Estimated by a model fitted to DFT

surrogate HSE06 gives a Li–Cu defect pair (Li_{i}–Cu_{i}) in baddeleyite-type HfO2 a pair binding energy (Cu_{i}′ + Li_{i}^{•} → (Cu_{i}-Li_{i})^{×}, > 0 is attractive) of 0.67 eV.
ML-estimated HSE06 predicts that a Li–Li defect pair (Li_{i}–Li_{Al}) in theta-Al2O3 (remark: shallow levels aren't counted) has a (+1/0) charge transition level below the CBM of 5.98 eV.
ML-estimated HSE06 predicts that a Na–Ca defect pair (Na_{i}–Ca_{Si}) in alpha-quartz SiO2 (space group P3221) has a pair binding energy (Ca_{Si}^{×} + Na_{i}^{•} → (Ca_{Si}-Na_{i})^{•}, > 0 is attractive) of 1.09 eV.
ML-HSE06 predicts that F on O's site next to W on Zr's site in monoclinic ZrO2 (space group P21/c) has a pair binding energy (Fermi level at the conduction band minimum, > 0 is attractive) of 0.39 eV.
estimated HSE06 predicts that a Te–Be defect pair (Te_{C}–Be_{Si}) in 4H-SiC (remark: shallow levels aren't counted) has a (+1/0) charge transition level below the CBM of 2.91 eV.
ML-estimated HSE06 predicts that a Sn–Hf defect pair (Sn_{Ga}–Hf_{Ga}) in α-GaN (remark: shallow levels aren't counted) has a (+2/+1) charge transition level above the VBM of 3.09 eV.
estimated HSE06 predicts that a H–As defect pair (H_{i}–As_{N}) in w-AlN (remark: shallow levels aren't counted) has a (+2/+1) charge transition level above the VBM of 0.51 eV.